# Estimates from a network trained on simulations for possibly hypothetical materials

Crystal & Space group & Case & Theory & Remark & Result \\
\hline
Zn2Si2As3P & C2 & P vacancy & ML-HSE & further charges may be stable & acceptor ionization energy (0/−1) 0.83 eV \\
monoclinic vanadium tungsten oxide (V2W2O11) & P21/c & - & ML-HSE & - & estimated energy gap 2.61 eV \\